Properties predicted by machine learning for known or invented materials (not calculations):

ML-HSE06 predicts that Ir on Mg's site in MgZn4Se5 [R3m] (remark: further charges may be stable) has a transition level above valence band (+1/0) of 0.7 eV.
ML-r2SCAN predicts that the (010) surface of FeRuB2 [Pmc21] has an adsorption energy of F by r2SCAN of -0.8 eV.
ML-r2SCAN+rVV10 predicts that Be7Tl3Ga7Bi2Te13As8 [P2_1] has a static dielectric constant of 16.
ML-r2SCAN with HSE06 band edges predicts that copper on the aluminum site in Cu2Al2TeO3 [C2] (under the most favorable growth conditions for the defect) (remark: further charges may be stable) has a formation energy with Fermi level in mid gap of 1.3 eV.